Surrogate-model predictions.

Compound & Symmetry & Case & Theory & Phononic part of the thermal conductivity [W/m·K] \\
\hline
monoclinic BaMgFeF7 & P2/c & at 300 K & ML-r2SCAN+U & 1.35 \\
monoclinic FrInSe2 & C2/c & at 300 K & ML-r2SCAN+rVV10 & 0.49 \\
Li2NiW2O8 & P-1 & at 300 K & ML-r2SCAN+U & 5.5 \\
cubic NaCa4Sb3O12 & Im-3m & at 300 K & ML-DFT (r2SCAN) & 2.46 \\
MnUF6 & P-1 & at 300 K & ML-r2SCAN+U & 2.44 \\
monoclinic Ca2PN3 & C2/c & at 300 K & ML-DFT (r2SCAN) & 4.2 \\
orthorhombic CaMnO2 & Pmmn & at 300 K & ML-r2SCAN+U & 4.8 \\
monoclinic Nb2Co2GaSb & C2/c & at 300 K & ML-DFT (r2SCAN) & 14.8 \\
tetragonal AgAl3P2Te2 & P-4m2 & at 300 K & ML-r2SCAN+rVV10 & 2.96 \\
monoclinic Zn2P2Se7 & C2 & at 300 K & ML-DFT (r2SCAN) & 2.49 \\
monoclinic Sb2TeS6 & C2/m & at 300 K & ML-r2SCAN+rVV10 & 2.28 \\
tetragonal ordered Hg0.5Cd0.5Se & I-42d & at 300 K & ML-DFT (r2SCAN) & 0.54 \\
tetragonal Ca2Al2O5 & I4_1cd & at 300 K & ML-DFT (r2SCAN) & 4.9 \\
Ca3TeO6 & P2/c & at 300 K & ML-DFT (r2SCAN) & 3.27 \\
monoclinic Li2ZnSiSe4 & Cc & at 300 K & ML-r2SCAN+rVV10 & 5.3 \\
monoclinic Na2TeH24C10O13 & C2 & at 300 K & ML-r2SCAN+rVV10 & 1.13 \\